Machine-learning estimates, not calculations

* ZrIr3(110)/LaCuO3(10-14) junction: surrogate r²SCAN+rVV10 work of separation 3.87 J/m²
* PrMg(100)/FeRh(100) junction: surrogate r²SCAN+rVV10 work of separation 3.07 J/m²
* I-43d Y2C3(100) on P4/mmm SrNb4O6(001): surrogate r²SCAN+rVV10 work of separation 1.72 J/m²
* Pd4Se(100)/WSi2(110) junction: surrogate r²SCAN+rVV10 work of separation 3.9 J/m²
* cubic ZrO2(111)/Y6WO12(01-12) junction: surrogate r²SCAN+rVV10 work of separation 1.5 J/m²
* Ni3Sn4(001)/BiInO3(010) junction: surrogate r²SCAN+rVV10 (remark: this method failed a lab check: work of separation) work of separation 1.2 J/m²
* R-3 Ba2BiSbO6(0001) on C2/c BiVO4(11-1): surrogate r²SCAN+rVV10 work of separation 0.89 J/m²
* AuZn(100)/Ga3PO7(11-20) junction: surrogate r²SCAN+rVV10 (remark: this method failed a lab check: work of separation) work of separation 2.4 J/m²